Estimates, from a fitted model

For each compound: ML-estimated band gap [eV]; ML-estimated formation enthalpy per atom [eV/atom]; ML-estimated linear thermal expansion coefficient [10⁻⁶/K]; ML-estimated highest phonon frequency [cm⁻¹]
Cd2 In3 Ni3 S8 (F-43m) = 1.2, -0.63, 10, 340
Zn₁.₄Fe₀.₆Mo₃O₈ = 1.2, -1.9, 7.7, 810
Cs2Zn3(B4O7)4 = 6.1, -2.6, 11, 1500
K₆Ta₂.₃₆Nb₁.₆₄S₂₅ = 2.0, -0.9, 26, 530
K2 Pt1 Se2 = 1.6, -1.0, 26, 220
Bi1 Mo2 Nd1 O9 = 2.9, -2.3, 9, 910
SrSc₀.₈In₀.₂CuTe₃ = 1.0, -1.2, 17, 210
Cl3 Co2 Cs1 = 2.2, -1.2, 28, 340
Mg₀.₅Ca₀.₅S = 4.6, -2.1, 14, 320
Ba₂In₀.₉₆La₀.₀₄SbSe₅ = 1.9, -1.3, 14, 230
Br2 La3 Li1 O4 = 5.3, -3.3, 18, 560
Zn1.6Hg0.4SmGaSe5 = 2.0, -1.1, 10, 280
Cs4 F6 Pd1 = 3.2, -2.6, 26, 420
La₂VCo₀.₉₅Cd₀.₀₅O₆ = 0.41, -3.0, 12, 680
Zr₀.₅₈Rh₀.₃₆S₁.₈₅Pt₀.₁₅ = 0.9, -1.2, 10, 390
Li3GaP2 = 2.2, -0.74, 16, 430
FeSb2Te0.95O0.05 = 0.30, -0.18, 14, 260
Lu₀.₉₁Dy₀.₀₉VO₄ = 3.7, -3.1, 4.6, 900
Al3 Ce3 O21 Sc4 W2 = 2.5, -3.4, 7.3, 870
O12 Sc2 Te3 = 3.5, -1.9, 6.9, 850
LiTa₀.₅₉Nb₀.₄₁O₃ = 4.0, -2.9, 13, 890
Pr1 S6 Sc3 = 1.8, -2.2, 12, 380
Ge1 S4 Tl2 Zn1 = 2.4, -0.57, 13, 410
H16 Hg3 K6 Sr2 = 3.6, -0.30, 29, 1400